Surrogate-model predictions for materials that may not exist (not first-principles results).

We ran an ML model of the study of adsorption in HSE06+D4 (starting from r2SCAN's structures) on a (001)-oriented Sn₂AlAgBa surface (I4mm, no. 107) and found that its ΔE_H* (HSE06+D4) is -0.20 eV.